# Machine-learning estimates for known or invented materials (not first-principles results)

Calculations on Zn5Cr4Ru (No. 123) with ML-r²SCAN yield an elastic tensor component C33 of 152 GPa.

Calculations on NdTe2Se (Cmme) with ML-r²SCAN+rVV10 yield an elastic tensor component C33 of 105 GPa.

Calculations on MnIn2Se2S2 (No. 5) with ML-r²SCAN+rVV10 yield an elastic tensor component C33 of 55 GPa.

Calculations on K2Sb2Te3 (No. 166) with ML-r²SCAN+rVV10 yield an elastic tensor component C33 of 34 GPa.

With ML-r²SCAN, we obtain for V5GaPd2 (No. 139) an elastic tensor component C33 of 246 GPa.

Calculations on Bi3ZrO6 (No. 148) with ML-r²SCAN yield an elastic tensor component C33 of 102 GPa.

With ML-r²SCAN, we obtain for Ta2VNi3 (No. 123) an elastic tensor component C33 of 322 GPa.

With ML-r²SCAN, we obtain for Nd3Sm9Ir4O28 (No. 4) an elastic tensor component C33 of 229 GPa.

With ML-r²SCAN, we obtain for Tm5Ir2 (No. 15) an elastic tensor component C33 of 118 GPa.

With ML-r²SCAN, we obtain for SrAuGe5 (No. 123) an elastic tensor component C33 of 96 GPa.

With ML-r²SCAN, we obtain for LaCo2GaC (No. 63) an elastic tensor component C33 of 200 GPa.

Calculations on Sm4Ba7Ge6 (No. 12) with ML-r²SCAN yield an elastic tensor component C33 of 56 GPa.

Calculations on C7H11MnN5O7 (No. 2) with ML-r²SCAN+rVV10 yield an elastic tensor component C33 of 50 GPa.

Calculations on SrCa(CO3)2 (No. 150) with ML-r²SCAN yield an elastic tensor component C33 of 100 GPa.

Calculations on Y4SnAs2Se (No. 119) with ML-r²SCAN yield an elastic tensor component C33 of 159 GPa.

With ML-r²SCAN, we obtain for V3DyAl2C2 (No. 156) an elastic tensor component C33 of 263 GPa.

With ML-r²SCAN, we obtain for SnF2 (No. 61) an elastic tensor component C33 of 31 GPa.

With ML-r²SCAN, we obtain for Ba2LaSn9TePd9 (R-3m) an elastic tensor component C33 of 99 GPa.

With ML-r²SCAN, we obtain for Rh5SnAs2 (No. 71) an elastic tensor component C33 of 268 GPa.

With ML-r²SCAN, we obtain for Nb2Pt3Si (No. 194) an elastic tensor component C33 of 441 GPa.

With ML-r²SCAN, we obtain for MnCrCuTe4Se4 (No. 139) an elastic tensor component C33 of 88 GPa.

With ML-r²SCAN+rVV10, we obtain for ScPS4 (P-1) an elastic tensor component C33 of 28 GPa.

With ML-r²SCAN, we obtain for Mg2Al3CrO8 (No. 166) an elastic tensor component C33 of 389 GPa.

Calculations on Lu2(ThN2)3 (R-3c) with ML-r²SCAN yield an elastic tensor component C33 of 244 GPa.

Calculations on TlIn3As2W2O16 (No. 143) with ML-r²SCAN yield an elastic tensor component C33 of 66 GPa.

With ML-r²SCAN, we obtain for Al6MnV5 (Immm) an elastic tensor component C33 of 188 GPa.

With ML-r²SCAN, we obtain for MgAs2 (P41212) an elastic tensor component C33 of 70 GPa.

With ML-r²SCAN, we obtain for MgAg5Zn4 (No. 123) an elastic tensor component C33 of 107 GPa.

Calculations on Sm2Ti3Fe17C3N2 (Pmm2) with ML-r²SCAN yield an elastic tensor component C33 of 271 GPa.

Calculations on LaAg2RhTe4 (I222) with ML-r²SCAN+rVV10 yield an elastic tensor component C33 of 66 GPa.

With ML-r²SCAN, we obtain for TmMo2Si2 (No. 139) an elastic tensor component C33 of 310 GPa.

Calculations on Sc2CdSe (No. 63) with ML-r²SCAN yield an elastic tensor component C33 of 134 GPa.